Surrogate-model predictions

Fm-3m Au(110) on P21/c XeF4(10-2) was studied in estimated r2SCAN+rVV10 (remark: this method failed a lab check: work of separation), where its work of separation (WoS) equals 0.96 J/m^2.
Within estimated r2SCAN+rVV10, lanthanum oxychloride (001) (matlockite type) covered by sodium(110) (remark: this method failed a lab check: a work of adhesion's change between two substrates) is found to have an interfacial cleavage energy of 0.3 J/m^2.
a film of Ti6O(10-10) (P-31c) on FeAl6(111) (Cmcm) was studied in estimated r2SCAN+rVV10, where its work of separation (WoS) equals 3.79 J/m^2.
Within estimated r2SCAN+rVV10, a film of scandium trialuminide (100) (Pm-3m) on KNdTe2(10-11) (R-3m) (remark: this method failed a lab check: work of separation) is found to have a work of separation (WoS) of 0.57 J/m^2.
Within estimated r2SCAN+rVV10, a film of BBO(11-20) (R3c) on magnesium oxide (100) (Fm-3m) is found to have a work of separation (WoS) of 0.76 J/m^2.
Within estimated r2SCAN+rVV10, P63/mmc Nb2AlC(0001) on Pm-3m Fe4N(100) is found to have a work of separation (WoS) of 5 J/m^2.
aluminum nitride (11−20) (wurtzite type) covered by cobalt aluminide (110) was studied in estimated r2SCAN+rVV10 (remark: this method failed its lab check), where its interfacial cleavage energy equals 2.02 J/m^2.
a film of molybdenum ditelluride (001) (P2_1/m) on magnesium titanate (01-12) (R-3) was studied in estimated r2SCAN+rVV10 (remark: this method failed a lab check: work of separation), where its work of separation (WoS) equals 0.34 J/m^2.